Within an ML model of the study of a defect (r2SCAN, against HSE06's band edges), a Ga-for-Si substitution (Ga_Si) in Be2Al5Si2As9 (C2221) (remark: further charges may be stable) is found to have a defect formation enthalpy at mid-gap EF under the growth conditions most favourable to the defect of -0.27 eV.
Antisite Ba on the Al sublattice (Ba_Al) in barium aluminum tantalate (C2/m) (growth conditions giving the lowest defect formation energy) was studied in ML-r2SCAN with HSE06 band edges (remark: further charges may be stable), where its defect formation energy at mid-gap equals 4.76 eV.
An As-for-S substitution (As_S) in CuHg2InS4 (Pmn21) (growth conditions giving the lowest defect formation energy) was studied in ML-r2SCAN with HSE06 band edges (remark: further charges may be stable), where its defect formation energy at mid-gap equals 1.13 eV.
Within an ML model of the study of a defect (r2SCAN+rVV10, against HSE06's band edges), a N-for-O substitution (N_O) in zinc peroxide (P-3m1) (remark: further charges may be stable) is found to have a defect formation enthalpy at mid-gap EF under the growth conditions most favourable to the defect of 3.29 eV.
Within ML-r2SCAN with HSE06 band edges, the S vacancy (V_S) in Ag2PbSiSe3S (Cm) (growth conditions giving the lowest defect formation energy) (remark: further charges may be stable) is found to have a defect formation energy at mid-gap of 1.16 eV.
A native Bi interstitial (Bi_i) in Bi6MoO12 (R-3) (growth conditions giving the lowest defect formation energy) was studied in ML-r2SCAN with HSE06 band edges (remark: further charges may be stable), where its defect formation energy at mid-gap equals 1.60 eV.
Within ML-r2SCAN with HSE06 band edges, a Cu-for-Al substitution (Cu_Al) in silver aluminum selenide (I-42d) (growth conditions giving the lowest defect formation energy) (remark: further charges may be stable) is found to have a defect formation energy at mid-gap of 0.55 eV.
Within ML-r2SCAN with HSE06 band edges, antisite Cu on the Y sublattice (Cu_Y) in Y3CuSiS7 (P63) (growth conditions giving the lowest defect formation energy) (remark: further charges may be stable) is found to have a defect formation energy at mid-gap of 1.17 eV.
Antisite B on the Ta sublattice (B_Ta) in PdTaBO6 (P-1) (growth conditions giving the lowest defect formation energy) was studied in ML-r2SCAN with HSE06 band edges (remark: further charges may be stable), where its defect formation energy at mid-gap equals 3.75 eV.
As at a substitutional site (As_S) in sulfur (P3121) (growth conditions giving the lowest defect formation energy) was studied in ML-r2SCAN+rVV10 with HSE06 band edges (remark: further charges may be stable), where its defect formation energy at mid-gap equals 1.03 eV.
A C-for-P substitution (C_P) in thallium tetrathiophosphate (Pnma) (growth conditions giving the lowest defect formation energy) was studied in ML-r2SCAN with HSE06 band edges (remark: further charges may be stable), where its defect formation energy at mid-gap equals 1.11 eV.
A Mg-for-Pr substitution (Mg_Pr) in praseodymium oxychloride (R-3m) (growth conditions giving the lowest defect formation energy) was studied in ML-r2SCAN with HSE06 band edges (remark: further charges may be stable), where its defect formation energy at mid-gap equals 1.17 eV.
Within ML-r2SCAN with HSE06 band edges, interstitial Sr in Sr3CaS4 (Cmmm) (in the growth that favours it most) (remark: further charges may be stable) is found to have a defect formation energy at mid-gap of 1.81 eV.
A Cu-for-Al substitution (Cu_Al) in aluminum niobate (C2/m) was studied in an ML model of the study of a defect (r2SCAN, against HSE06's band edges, with one trapped carrier's self-interaction removed) (remark: further charges may be stable), where its defect formation enthalpy at mid-gap EF under the growth conditions most favourable to the defect equals 1.10 eV.
P in an interstitial position (P_i) in CaY2O4 (Fd-3m) was studied in an ML model of the study of a defect (r2SCAN, against HSE06's band edges) (remark: further charges may be stable), where its defect formation enthalpy at mid-gap EF under the growth conditions most favourable to the defect equals 3.54 eV.
A native Ga interstitial (Ga_i) in gallium antimonide (P63mc) was studied in an ML model of the study of a defect (r2SCAN+rVV10, against HSE06's band edges) (remark: further charges may be stable), where its defect formation enthalpy at mid-gap EF under the growth conditions most favourable to the defect equals 1.58 eV.
Se on Zn's site in CdZn3Se4 (P-43m) (in the growth that favours it most) was studied in ML-r2SCAN with HSE06 band edges (remark: further charges may be stable), where its defect formation energy at mid-gap equals 1.66 eV.
The Te vacancy (V_Te) in Cu2ZnSiTe2S2 (Fmm2) (growth conditions giving the lowest defect formation energy) was studied in ML-r2SCAN with HSE06 band edges (remark: further charges may be stable), where its defect formation energy at mid-gap equals 1.60 eV.
Si on P's site in MgGeP2 (I-42d) was studied in an ML model of the study of a defect (r2SCAN, against HSE06's band edges) (remark: further charges may be stable), where its defect formation enthalpy at mid-gap EF under the growth conditions most favourable to the defect equals 2.15 eV.
Within ML-r2SCAN with HSE06 band edges, interstitial S in MgZn3S4 (P-43m) (in the growth that favours it most) (remark: further charges may be stable) is found to have a defect formation energy at mid-gap of 1.90 eV.
A C-for-P substitution (C_P) in HgP2 (Pna21) (growth conditions giving the lowest defect formation energy) was studied in ML-r2SCAN with HSE06 band edges (remark: further charges may be stable), where its defect formation energy at mid-gap equals 2.17 eV.
O vacancy in Li2TaBi2As3O12 (Pc) (in the growth that favours it most) was studied in ML-r2SCAN with HSE06 band edges (remark: further charges may be stable), where its defect formation energy at mid-gap equals 0.99 eV.
A N-for-O substitution (N_O) in Ca2ZrTiSi2O10 (P-1) (growth conditions giving the lowest defect formation energy) was studied in ML-r2SCAN with HSE06 band edges (remark: further charges may be stable), where its defect formation energy at mid-gap equals 2.16 eV.
O in an interstitial position (O_i) in InAl3Sb4 (Pmn21) was studied in an ML model of the study of a defect (r2SCAN, against HSE06's band edges) (remark: further charges may be stable), where its defect formation enthalpy at mid-gap EF under the growth conditions most favourable to the defect equals 2.49 eV.